Estimates, from a fitted model

Columns: ML-estimated electron effective mass [m0]; ML-estimated bulk modulus [gigapascals]; ML-estimated Hill shear modulus [GPa]; ML-estimated band gap [eV]; ML-estimated Young modulus [GPa]
ISb: 0.221 17 8.3 0.94 21.6
Cd1.45In0.5Ga0.6Sn0.45O4: 0.212 160 52 2.83 138
Hg0.25Cd3.75Se4: 0.099 52 15.6 1.47 42.8
FeMg2O5Sc: 12.8 160 74 2.36 200
Ca5P6Si2: 0.52 61 35.5 1.65 87
NbRb3Te4 (Pnma): 1.24 13 5.5 1.84 14.1
AlAs0.4Sb0.6: 0.377 64 35.7 1.65 87
ErInO4Zn (R-3m): 0.306 160 57 3.68 153
As2Na2Si: 0.59 30 13.6 1.56 34.7
GeC: 0.376 200 164 2.58 368
Zn0.96Fe0.04Se: 0.198 64 27.4 2.64 72
Cd1.15In1.7Sn0.09Zr0.06O4: 0.226 160 49.3 3.22 132
IF3: 3.25 13 8.9 3.13 22.8
Co1.127Hf0.15In1.7Mn0.023O4: 0.311 170 61 2.60 162
Cd1.15Y1.7Pt0.12Pd0.03O4: 0.96 150 51 3.06 139
As2Mg (I4_122): 0.278 42 19.7 1.55 52
S4SiSn: 0.59 20 13.0 3.11 31.9
AgP10Rb5Zn12: 0.300 47 27.7 1.45 69
Tl3BiO3: 0.50 25 10.5 1.95 27.4
Ga3RbS10: 1.18 22 13.6 2.64 34.8
Ca6Si3Sb2Ir2S20: 1.26 46 21.4 2.20 55
Br6PdTe2: 1.01 15 7.3 1.52 18.9
Cl10Cs3NaRu2: 17.0 16 7.9 1.69 20.6
RbAl2P3O11: 0.54 63 48.4 7.59 116
Ti0.94Si0.06Se2: 0.61 37 22.3 0.11 54
Cs5NF2: 0.420 14 5.6 1.51 14.8
Cl4PbPd: 2.37 26 8.4 2.08 22.4
Zn0.9Cd0.1Se: 0.139 63 26.6 2.52 71
As2SiSn: 0.298 54 30.2 0.57 75
Ce2N2O: 5.1 140 67 1.81 176
Br4Ta: 1.75 16 9.3 1.57 24.5
Er1.17Lu0.83Se3: 0.81 60 29.3 1.85 75